Predictions of a model fitted to DFT:

We ran ML-r²SCAN+rVV10 on Ti₂SnO₅ (P2₁/c) and found that its heat of formation is -2.86 eV per atom.
We ran ML-r2SCAN meta-GGA on a-HfO₂ with a NbTa overlayer (remark: a learned potential made the glass; this method failed a lab check) and found that its effective workfunction Φ_eff is 3.74 eV.
We ran ML-r2SCAN meta-GGA on MoFe₆Sb₄ (I4mm) and found that its heat of formation is 0.19 eV per atom.
We ran ML-r2SCAN meta-GGA on a (102)-oriented IrPt₃ surface (P4/mmm) and found that its WF is 5.58 eV.